## cubic YP(100)/orthorhombic GeS(100) interface
ML-r²SCAN+rVV10 with HSE06 band edges results
remark: this method failed a lab check
barrier height Φ_Bn: 1.0 eV

## C2H5CuINS (P31c), interstitial N
ML-hybrid DFT (HSE06) results
remark: further charges may be stable
(+/0) defect level above the top of the valence band: 0.3 eV

## In₀.₃₁₂₅Al₀.₀₆₂₅Ga₀.₆₂₅As₀.₆₈₇₅Sb₀.₃₁₂₅/GaP heterostructure (substrate: GaP₀.₈₇₅Sb₀.₁₂₅(001))
ML-HSE06 with spin–orbit coupling results
remark: this method failed a lab check
valence band discontinuity ΔE_v (positive if higher in In₀.₃₁₂₅Al₀.₀₆₂₅Ga₀.₆₂₅As₀.₆₈₇₅Sb₀.₃₁₂₅): 1.1 eV

## monolayer SnS2 on Pb(111)
ML-r²SCAN+rVV10 with HSE06 band edges results
remark: this method failed a lab check
barrier height Φ_Bn: 0.2 eV

## Co3In4(PO4)6 (P-1)
ML-r²SCAN+U results
effective mass (holes): 16 mₑ

## InGaAs (In content 12.5%)/InGaAs (In content 31.25%) heterostructure (substrate: GaAs(001))
ML-HSE06 with spin–orbit coupling results
remark: this method failed a lab check
conduction band discontinuity ΔE_c (positive if higher in In₀.₃₁₂₅Ga₀.₆₈₇₅As): -0.1 eV

## Gd₃BiO (Pm-3m), (100) surface
ML-r²SCAN+rVV10 results
surface formation energy: 0.9 J/m²

## amorphous Ga₂Zn₂S₅/SiGe₃
ML-r²SCAN with hybrid band edges results
remark: a learned potential made the glass; this method failed a lab check
conduction band discontinuity (Ga₂Zn₂S₅ relative to SiGe₃): 1.4 eV

## Pr2Nd3Ag5Cl20 (R-3m)
ML-r²SCAN+rVV10 results
effective mass (holes): 4 mₑ

## Mn₃VSe₆ (R-3), (10-11) surface
ML-DFT (r2SCAN) results
WF: 5.3 eV

## amorphous Hf60Ba30Pb10 oxide
ML-r²SCAN with HSE06's shift results
remark: a learned potential made the glass; this method failed a lab check
estimated E_g (Tauc): 4.2 eV

## NaNb(AsO₄)₂ (P-42₁m)
ML-DFT (r2SCAN) results
effective mass (holes): 4 mₑ

## Cu₂AlNiS₄ (I-42m), (001) surface
ML-r²SCAN+rVV10 results
ionization energy: 5.5 eV

## Si (silicon) (R-3m), (10-11) surface, from the bulk band edges
ML-DFT (r2SCAN) results
ionization energy: 4.9 eV

## BaAg₂ZrF₈ (P2/m)
ML-DFT (r2SCAN) results
CBM effective mass: 0.7 mₑ

## Zr₂W₂C₃ (C2/m), (11-2) surface
ML-DFT (r2SCAN) results
surface formation energy: 2.0 J/m²

## ZnTa₂N₂ (R-3m), (01-15) surface
ML-DFT (r2SCAN) results
WF: 3.8 eV

## Si0.1875Ge0.8125/Si0.75Ge0.125Sn0.125 on Si(001)
ML-HSE06 with spin–orbit coupling results
remark: this method failed a lab check
valence band discontinuity ΔE_v (positive if higher in Si₀.₁₈₇₅Ge₀.₈₁₂₅): 0.2 eV

## 1L-BiOBr on a Cd(10-10) electrode
ML-r²SCAN+rVV10 with HSE06 band edges results
remark: this method failed a lab check
barrier height Φ_Bn: -0.4 eV

## ZrMo2 on 3C-SiC(001)
ML-r²SCAN with HSE06 band edges results
remark: this method failed a lab check
barrier height Φ_Bn: 0.4 eV

## HgZnTe2 (Pmn21), (110) surface, from the bulk band edges
ML-hybrid DFT (HSE06) results
ionization energy: 5.3 eV

## Zr₅Zn₆Ni₄Ir₂₁ (Fm-3m)
ML-DFT (r2SCAN) results
ħω_p: 2.5 eV

## La2HgSnSeS3 (Cm)
ML-HSE06 with spin-orbit coupling where it matters, averaged at 300 K, over all directions results
average effective mass of holes with the HSE06 hybrid functional: 0.6 mₑ

## Ca4MgCu (F-43m)
ML-DFT (r2SCAN) results
shear modulus: 11 GPa